Machine-learning estimates, not calculations

crystal & case & method & remark & result \\
\hline
baddeleyite-type HfO2 & W on the Hf site next to W substituting for Hf & ML-predicted HSE06 & shallow levels aren't counted & charge transition level (+3/+2) below the conduction band minimum 3.13 eV \\
4H-SiC & As on Si's site next to Mg on C's site & estimated HSE06 & - & neutral binding energy 3.21 eV \\